{"formula": "Cd2MgSiS4", "sg": "Pmn21", "case": "Cd on Mg's site, in the growth that favours it most", "xc": "ML-r²SCAN with HSE06 band edges", "remark": "further charges may be stable", "formation energy with Fermi level at valence band top (charge -1) [eV]": 2.62}
{"formula": "Zn2GeTe", "sg": "No. 166", "case": "neutral vacancy on the Zn sublattice (V_Zn)", "xc": "ML-r²SCAN+rVV10", "change of the net moment by a vacancy [μB]": 0.000}
{"formula": "SrLa3MgGaO8", "sg": "No. 38", "xc": "ML-r²SCAN, of the electrons alone, at long wavelengths", "birefringence": 0.052}
{"formula": "KCo2RhCl8", "sg": "No. 148", "xc": "ML-r²SCAN+U+rVV10 shifted to the HSE06 gap", "refractive index at long wavelengths": 1.95}
{"formula": "ZnSe/In0.3125Ga0.6875As0.625P0.375 on a (001) GaAs substrate", "xc": "ML-HSE06+SOC", "predicted first layer's gap [eV]": 2.33}
{"formula": "Ba2RuZnN", "sg": "No. 123", "xc": "ML-r²SCAN", "vibrational free energy (100 K) [meV/atom]": 22.1}
{"formula": "In9Sn2MoO18", "sg": "No. 157", "xc": "ML-r²SCAN", "universal anisotropy index": 0.50}
{"formula": "SrMgTe2Se4", "sg": "No. 121", "xc": "ML-r²SCAN+rVV10", "interband ε2 (2 eV)": 5.49}
{"formula": "CaLaCo4", "sg": "No. 12", "xc": "ML-r²SCAN", "interband ε2 (1.5 eV)": 25.2}
{"formula": "ScOs4Sb12", "sg": "No. 204", "xc": "ML-r²SCAN", "Poisson ratio": 0.284}
{"formula": "CaAsF5", "sg": "P-1", "xc": "ML-r²SCAN", "vibrational free energy (600 K) [meV/atom]": -104}
{"formula": "Y3PdCu2In3", "sg": "No. 189", "xc": "ML-r²SCAN", "interband ε2 (1 eV)": 24.0}